a film of PtAl2 on Ga2AsSb(001) was studied in ML-r2SCAN with HSE06 band edges (remark: this method failed a lab check), where its electron Schottky barrier equals 0.16 eV.

a film of PdH on N-terminated diamond(110) was studied in ML-r2SCAN with HSE06 band edges (remark: this method failed a lab check), where its electron Schottky barrier equals 2.34 eV.